Machine-learning estimates, not calculations

crystal	space group	system	method	remark	result
β-Ga2O3	C2/m	Cd on Ga's site next to Cl on O's site	ML-HSE06	shallow levels aren't counted	charge-state transition level (+1/0) referenced to the VBM 0.53 eV
C	Fd-3m	Ge on C's site next to Ni on C's site	ML-estimated HSE06	shallow levels aren't counted	charge-state transition level (-1/-2) referenced to the VBM 4.19 eV